Estimated by a model fitted to DFT

cubic ZrRh<sub>3</sub>(111)/cubic Nb(111); ML-r2SCAN+rVV10; W<sub>sep</sub> 4.57 J m⁻²
monoclinic Ga<sub>2</sub>O<sub>3</sub>(100)/cubic TlBr(110); ML-r2SCAN+rVV10; W<sub>sep</sub> 0.56 J m⁻²
cubic NdPt<sub>2</sub>(100)/hexagonal Be(10-10); ML-r2SCAN+rVV10; W<sub>sep</sub> 3.25 J m⁻²
hexagonal Ru(0001)/cubic HoTl(111); ML-r2SCAN+rVV10; W<sub>sep</sub> 3.12 J m⁻²
cubic ZnGa<sub>2</sub>O<sub>4</sub>(110)/orthorhombic SrY<sub>2</sub>O<sub>4</sub>(001); ML-r2SCAN+rVV10; W<sub>sep</sub> 1.27 J m⁻²
tetragonal Ta<sub>2</sub>B(001)/tetragonal NdOBr(001); ML-r2SCAN+rVV10 (remark: this method failed a lab check: work of separation); W<sub>sep</sub> 0.71 J m⁻²
Pm-3m TbHg(110) on P2/c InNbO4(110); ML-r2SCAN+rVV10 (remark: this method failed a lab check: work of separation); W<sub>sep</sub> 2.68 J m⁻²
P4/mmm FePt(001) on Imm2 Cu2SnTe3(101); ML-r2SCAN+rVV10; W<sub>sep</sub> 2.64 J m⁻²